* ZrNBr in R-3m, S on Br's site: ML-r²SCAN+rVV10 with HSE06 band edges (remark: further charges may be stable) (+/0) donor level above the valence band 0.26 eV
* Zn2Ge2AsP3 in C2, P vacancy: ML-DD-RSH-CAM (remark: further charges may be stable) (+/0) donor level above the valence band 0.51 eV
* Mg2Zn3SeS4 in I-4m2, Al replacing Mg: ML-hybrid DFT (HSE06) (remark: further charges may be stable) (+/0) donor level above the valence band 3.48 eV
* Li3SbSe3 in Pnma, Se vacancy: ML-hybrid DFT (HSE06) (remark: further charges may be stable) (+/0) donor level above the valence band 1.14 eV